Estimates, from a fitted model

# ML-estimated energy gap [eV]; ML-estimated enthalpy of formation [eV/atom]
PdMoO3, 0.74, -1.42
Al0.9Ga0.1AgTe2, 2.1, -0.42
CsPSe2, 2.1, -0.71
Ni0.3Yb1.7CrCoO6, 1.6, -2.62
Ta2Mg3O8, 5.1, -3.13
ScTiS4Au, 0.63, -1.36
DyCeO3, 2.8, -3.88
FeCl2O8, 3.0, -0.40
Zn0.7Mn0.3Ga2Se4, 2.4, -0.81
AlGdS3 [Pna2_1, No. 33], 3.1, -1.86
Zn6H8N5Cl5, 4.5, -0.73
Hg4P2Cl3, 2.0, -0.52
HfLaKO4, 5.4, -3.43
Hg6Cd3K2Te6S4, 1.1, -0.47
Li6As4Mo, 0.9, -0.61
SnIn2Na2Se6, 2.2, -0.78